## Ga3In2Zr6C5 (P6_3/mmc, no. 194), Zr diffusion via vacancies, path: the easiest
ML-r²SCAN on a learned potential's paths results
migration barrier: 3.4 eV

## LaHfTaO6 (P-31c), La migration by the vacancy mechanism, charge: 3, path: the easiest
ML-HSE06 on a learned potential's paths results
migration barrier: 2.7 eV

## In2ZnTeS3 (P2/m, no. 10), Zn_i diffusion, ion charge: 1, path: the easiest
ML-r²SCAN+rVV10 on a learned potential's paths results
migration barrier: 0.7 eV

## CoMg (Fd-3m, no. 227), Mg_i diffusion, path: the easiest
ML-r²SCAN on a learned potential's paths results
migration barrier: 0.2 eV

## HgBe3Te4 (P-43m), Be migration by the vacancy mechanism, charge: 2, path: the easiest
ML-HSE06 on a learned potential's paths results
migration barrier: 1.4 eV

## CuRh2Ti3 (Cmmm, no. 65), Ti diffusion via vacancies, path: the easiest
ML-r²SCAN on a learned potential's paths results
migration barrier: 0.8 eV

## CdAl2 (I41/amd), Al migration by the interstitial mechanism, path: the easiest
ML-r²SCAN on a learned potential's paths results
migration barrier: 0.1 eV

## NbCa5N5 (Pbcm, no. 57), Ca diffusion via vacancies, ion charge: 2, path: the easiest
ML-r²SCAN on a learned potential's paths results
migration barrier: 1.0 eV